Rb₂PdF₃Cl (Amm2) was studied in ML-r2SCAN+rVV10 shifted to the HSE06 gap, where its photon energy at which the direct absorption coefficient reaches 1 μm⁻¹ equals 4.68 eV.